Surrogate-model predictions for materials that may not exist (not first-principles results)

| formula | symmetry | theory | result |
|---|---|---|---|
| film of V (110) on AlF3 (10−10) | - | ML-r²SCAN+rVV10 with HSE06 band edges | n-type barrier height 3.51 eV |
| Sr2BiAlO5 | Pc | ML-DFT-r2SCAN | bulk modulus K 65 GPa |
| trigonal Sc7Co21O32 | P3121, No. 152 | ML-DFT-r2SCAN | bulk modulus K 183 GPa |
| monoclinic ZnBi2S4 | P2/m, No. 10 | ML-r²SCAN+rVV10 | electron effective mass m* 0.30 m₀ |